Learned estimates of DFT results for real and hypothetical materials (not simulated directly).

The (102) surface of TiPdWS6 in P-4n2 was studied in ML-r2SCAN+rVV10, where its VBM depth below vacuum equals 5.78 eV.

orthorhombic ZnRa2O3(010) surface in Cmc21 was studied in ML-r²SCAN, where its VBM depth below vacuum equals 2.85 eV.

rhombohedral TlNaGeSeS3(11-20) surface in R-3 was studied in ML-r²SCAN, where its VBM depth below vacuum equals 5.90 eV.

monoclinic PtZnO3(001) surface in C2/m was studied in ML-r2SCAN+rVV10, where its VBM depth below vacuum equals 6.12 eV.

Within ML-r²SCAN, rhombohedral W3RhLaO12(01-12) surface in R-3 is found to have a VBM depth below vacuum of 6.78 eV.

orthorhombic Al3CaAs3S(010) surface in Pmn21 was studied in ML-r²SCAN, where its VBM depth below vacuum equals 3.95 eV.

Within ML-r²SCAN, the (116) surface of Cu3Hg4P3S13 in I-42d is found to have a VBM depth below vacuum of 5.59 eV.

Within ML-r²SCAN, the (201) facet of orthorhombic potassium tetrafluoroindate (KInF4) in Pmm2 is found to have a VBM depth below vacuum of 8.16 eV.

Within ML-r2SCAN+rVV10, rhombohedral Ge2SeS(0001) surface in R-3m is found to have a VBM depth below vacuum of 4.48 eV.

Within ML-r2SCAN+rVV10, the (111) surface of KHgSbTe3 in P21/c is found to have a VBM depth below vacuum of 4.74 eV.

tetragonal GaLaLi2Se4(100) surface in I-42m was studied in ML-r²SCAN, where its VBM depth below vacuum equals 6.48 eV.

The (100) surface of Rb2Te in Pnma was studied in ML-r²SCAN, where its VBM depth below vacuum equals 2.81 eV.

Within ML-r2SCAN+rVV10, orthorhombic La2PbO4(110) surface in Pnnm is found to have a VBM depth below vacuum of 4.53 eV.

orthorhombic TaAg3Te2Se2(112) surface in Cmm2 was studied in ML-r²SCAN, where its VBM depth below vacuum equals 4.90 eV.

Within ML-r²SCAN, the (100) surface of RaAl2F8 in C2/m is found to have a VBM depth below vacuum of 9.26 eV.

Within ML-r²SCAN, rhombohedral Ca4Se3O(11-20) surface in R3m is found to have a VBM depth below vacuum of 4.99 eV.